A fitted model's guesses for real and hypothetical materials:

We ran an ML model of a dielectric-dependent hybrid + spin-orbit coupling on the BaSn<sub>0.5</sub>Ge<sub>0.5</sub>O<sub>3</sub>–SrZr<sub>0.75</sub>Hf<sub>0.25</sub>O<sub>3</sub> heterointerface, (001) orientation, at the in-plane lattice constant of PbSnO<sub>3</sub> (remark: this method failed a lab check) and found that its CBO (SrZr<sub>0.75</sub>Hf<sub>0.25</sub>O<sub>3</sub> relative to BaSn<sub>0.5</sub>Ge<sub>0.5</sub>O<sub>3</sub>) is 3.78 eV. We ran an ML model of a dielectric-dependent hybrid + spin-orbit coupling on the K<sub>0.5</sub>Ag<sub>0.5</sub>Ta<sub>0.5</sub>Nb<sub>0.5</sub>O<sub>3</sub>–LaAlO<sub>3</sub> heterointerface, (001) orientation, at the in-plane lattice constant of SrSnO<sub>3</sub> (remark: this method failed a lab check) and found that its CBO (LaAlO<sub>3</sub> relative to K<sub>0.5</sub>Ag<sub>0.5</sub>Ta<sub>0.5</sub>Nb<sub>0.5</sub>O<sub>3</sub>) is 1.91 eV.